Machine-learning estimates (not first-principles results)

Compound, Symmetry, Theory, Remark, Result
Mn17Sr14Na3O46, P21/c, "ML-r2SCAN+U, with HSE06's ε∞", -, static εr 26.2
BaSn3 on amorphous HfO2, -, ML-r²SCAN, a learned potential made the glass; this method failed a lab check, effective metal work function 3.45 eV
Ia-3 Dy2O3(110) on P4/nmm ZrSiS(001), -, ML-r2SCAN+rVV10, this method failed a lab check, work of separation per unit area 0.64 J m-2
BaClF, P4/nmm, ML-HSE06, -, predicted band gap 7.01 eV